Surrogate-model predictions

GaN, interstitial F atoms in the +1 charge state, wurtzite; ML-r2SCAN; migration barrier 1.73 eV
tetragonal ZrO2, interstitial Co [+2]; surrogate HSE06; diffusion barrier 2.25 eV
SiC (P63mc), interstitially diffusing Sn [+4], 4H; surrogate HSE06; migration barrier 3.72 eV
ZrN, Pd on the Zr site paired with a Zr vacancy, rock-salt; estimated r2SCAN; activation energy for migration 3.11 eV
CaF2 (Fm-3m), Au migration by the interstitial mechanism, fluorite-type, charge -1; ML-predicted r2SCAN; long-range migration barrier 1.19 eV
hexagonal La2O3, C_O bound to a nearest-neighbour O vacancy in charge state -2; ML-estimated r2SCAN; rate-limiting migration barrier 2.19 eV
GaSb (F-43m), interstitial F in the -1 charge state, zinc-blende; ML-predicted r2SCAN; rate-limiting migration barrier 0.86 eV
MgO, As_int [+5], rock-salt; ML-predicted r2SCAN; hopping barrier for long-range diffusion 3.04 eV
Y3Al5O12, C_O–V_O complex with charge 0, garnet; ML-estimated r2SCAN; long-range migration barrier 1.9 eV
C (Fd-3m), migration of interstitial B, diamond-cubic, charge 0; estimated r2SCAN; migration barrier 1.51 eV
GeO2 (P3121), migration of interstitial antimony, α-quartz, charge +5; ML-r2SCAN; hopping barrier for long-range diffusion 1.59 eV
bixbyite Y2O3, mobile interstitial S, q = 0; surrogate HSE06; rate-limiting migration barrier 1.27 eV
SnO, Te(i) carrying total charge +4, tetragonal; estimated r2SCAN; rate-limiting migration barrier 1.33 eV
wurtzite ZnO, +2 state of Cr interstitial; ML-estimated HSE06; migration barrier 0.93 eV
wurtzite BeO, Hf on Be moving with a neighbouring V_Be, q = -2; ML-estimated r2SCAN; rate-limiting migration barrier 2.49 eV
germanium, Ti(Ge) diffusing via V(Ge) carrying total charge 0; ML-predicted HSE06; migration barrier 1.46 eV
HfO2 (P21/c), interstitial Ru [0], monoclinic; ML-r2SCAN; migration barrier 2.6 eV
zinc-blende ZnSe, Ga_int [+1]; ML-estimated r2SCAN; hopping barrier for long-range diffusion 0.91 eV
BAs, Pt(i)(0), zinc-blende; ML-predicted r2SCAN; rate-limiting migration barrier 1.15 eV
MoS2, Ca interstitial in charge state +2, bulk 2H; estimated r2SCAN; migration enthalpy 1.37 eV
Si (Fd-3m), In migration by the vacancy mechanism, diamond-cubic, on Si's site, paired with a vacancy of Si, charge -2; surrogate r2SCAN; migration barrier 1.99 eV
Sc2O3, mobile interstitial Ge carrying total charge +2, bixbyite; ML-HSE06; migration barrier 1.72 eV
CdTe (F-43m), Sn migration by the interstitial mechanism, zinc-blende, charge +2; ML-r2SCAN; rate-limiting migration barrier 0.85 eV
Al2O3 (R-3c), Ni in interstitial configuration [+1], corundum; ML-r2SCAN; migration enthalpy 2.05 eV